# A fitted model's guesses for possibly hypothetical materials (not calculations)

When the a-HfO2/Pb3Be interface is calculated with ML-r²SCAN (remark: a learned potential made the glass; this method failed a lab check), the effective work function is 3.81 eV.